Estimates for ideal, clean interfaces

Q: What does ML-r²SCAN+rVV10 give for antiperovskite Ti3InN(100)/orthorhombic Cu3Sn(021)?
A: The work of interfacial separation is 2.53 J/m^2.

Task: estimate the ML-r²SCAN+rVV10 result for Cmcm SrSn(010) on Pm-3m YbIn(111).
Answer: work of interfacial separation 1.24 J/m^2

Q: What does ML-r²SCAN+rVV10 give for monoclinic MoO2(010)/tetragonal Ba2ZnN2(001) (remark: this method failed a lab check: work of separation)?
A: The work of interfacial separation is 1.47 J/m^2.

Task: estimate the ML-r²SCAN+rVV10 result for body-centered tetragonal In(101)/cubic NaCl(110) (remark: this method failed a lab check: work of separation).
Answer: work of interfacial separation 0.31 J/m^2

Task: estimate the ML-r²SCAN+rVV10 result for ε-ZnO2H2(001)/antifluorite Na2Te(110).
Answer: work of interfacial separation 0.9 J/m^2

Q: What does ML-r²SCAN+rVV10 give for tetragonal K2MgH4(001)/tetragonal PbClF(001)?
A: The work of interfacial separation is 0.33 J/m^2.

Q: What does ML-r²SCAN+rVV10 give for orthorhombic PtSi(100)/cubic BaZrO3(100) (remark: this method failed a lab check: work of separation)?
A: The work of interfacial separation is 1.98 J/m^2.

Task: estimate the ML-r²SCAN+rVV10 result for P43212 SiO2(001) on Fm-3m TbN(100).
Answer: work of interfacial separation 2.03 J/m^2

Task: estimate the ML-r²SCAN+rVV10 result for bcc Ta(100)/tetragonal Ca4As2O(001) (remark: this method failed a lab check: work of separation).
Answer: work of interfacial separation 1.35 J/m^2

Q: What does ML-r²SCAN+rVV10 give for TaN(11-20) [P-62m]/C15 PrMg2(110)?
A: The work of interfacial separation is 2.8 J/m^2.

Q: What does ML-r²SCAN+rVV10 give for hexagonal WN(0001)/cubic LaPb3(100)?
A: The work of interfacial separation is 3.51 J/m^2.

Q: What does ML-r²SCAN+rVV10 give for fcc Co(100)/hexagonal Hf(10-10)?
A: The work of interfacial separation is 4.64 J/m^2.